Estimates for ideal, clean interfaces

At the ML-r2SCAN+rVV10 level, P63/mcm Hf5Ge3(0001) on Fddd RuGa2(001) (remark: this method failed a lab check: work of separation) shows a work of separation of 3 J m⁻².

According to ML-r2SCAN+rVV10, a NbB2(10-11)/YGa2(11-20) stack has a work of separation of 2.4 J m⁻².

At the ML-r2SCAN+rVV10 level, a Sr3Ti2O7(001)/AgScSe2(10-14) stack shows a work of separation of 0.9 J m⁻².

At the ML-r2SCAN+rVV10 level, a Co2MnGa(111)/V3Ge(111) stack shows a work of separation of 5.6 J m⁻².